Rough figures, taken from calculations and perturbed at random.

Note that the approximate r²SCAN+rVV10 with HSE06 band edges VBM of MoTe2 relative to WSSe for monolayer WSSe stacked on monolayer MoTe2 (remark: this method failed a lab check: barrier for holes) is 0.53 eV.
The approximate r²SCAN+rVV10 with HSE06 band edges data give the VBM of FeS2 relative to InGaP2 for Pa-3 FeS2(100) grown on P-4m2 InGaP2(001) [zincblende (100)] as -0.94 eV.
Note that the approximate DFT-HSE06 E_bind for Fermi level at the host's own trapped hole's level (energy cost of separating the pair) for In on Hf's site next to Sn on Hf's site in monoclinic HfO2 (P21/c) (remark: the host may rearrange around In_Hf–Sn_Hf(+1); the host may rearrange around In_Hf(+1)) is about -0.4 eV.
Entry for the Cl_C–Al_Si complex in 4H-silicon carbide (#186): approximate DFT-r2SCAN E(d = 4.4 Å) − E(nearest pair) for q = +2 (lowest found) = 1.10 eV.
If approximate HSE06 (VASP, unrelaxed) is used for a-Ti0.50(Si,Ge)0.50/Si0.5Ge0.5 contact sample #2 with Si-site Al (plane 2, site #2, neighbors 1 × Ti, 2 × Ge, 2 × Si), the resulting ΔE_seg (bulk reference) is about -1.21 eV.
Density functional theory with approximate DFT-HSE06 puts the E_bind for neutral pair from neutral constituents (energy cost of separating the pair) for C on N's site next to a vacancy of N in wurtzite GaN (P63mc) at 2.9 eV.
[approximate DFT-HSE06] The E_bind for Fermi level at the valence band maximum (energy cost of separating the pair) for the Ga_i–Zn_Ga complex in wurtzite gallium nitride (remark: Zn_Ga–Ga_i(+2) has rearranged away from the named sites) is about 3.29 eV.
Approximate DFT-r2SCAN | interstitial Ar diffusion in yttrium oxyfluoride (#166, rhombohedral, neutral) | migration barrier within the (0 0 1) plane | about 0.9 eV
Going by approximate DFT-HSE06, the E_m (3D) for diffusion of O-site C via O vacancies in yttria (#206, bixbyite, -2 charge state) (remark: At the highest saddle the closed shell isn't the lowest electronic state) should be 2.2 eV.
Entry for interstitial Cu diffusion in lithium tantalate (#161, rhombohedral, +1 charge state): approximate DFT-r2SCAN upper bound on the 3D migration barrier = about 1.1 eV.
According to approximate DFT-r2SCAN, the migration barrier along [0 0 1] for interstitial Ag diffusion in zirconium silicate (#141, zircon-type, +1 charge state) equals about 0.3 eV.
With the approximate r²SCAN+rVV10 with HSE06 band edges functional, the CBM of TiS2 relative to MnPS3 for P-3m1 TiS2(0001) grown on C2/m MnPS3(001) works out to about -1.79 eV.
The table lists the approximate HSE06 + SOC ΔE_seg (bulk reference) for C for Si in plane 2 (site 3, with 1 Ti and 4 Si as neighbours) at a contact of amorphous Ti0.50Si0.50 on Si, sample 4 as 0.45 eV.
